Estimated by a model fitted to DFT

When LaInO3(110) covered by Cr2AlC(0001) is calculated with surrogate r2SCAN+rVV10 (remark: this method failed a lab check: work of separation), the work of separation is 3 J/m².